Machine-learning estimates, not calculations

P63/mcm Sc5Ge3(0001) on Fm-3m Ag(111)
functional: estimated r2SCAN+rVV10
work of separation: 2.1 J m⁻²